Surrogate-model predictions

formula & space group & case & theory & remark & trap level E_t − E_v (-/2-) [eV] \\
\hline
rutile GeO2 & P42/mnm & Ga on O's site next to In on Ge's site & ML-HSE06 hybrid DFT & shallow levels aren't counted & 3.36 \\
monoclinic ZrO2 & P2_1/c & Fe-La pair (Fe_Zr–La_Zr) & estimated HSE06 hybrid DFT & shallow levels aren't counted & 1.71 \\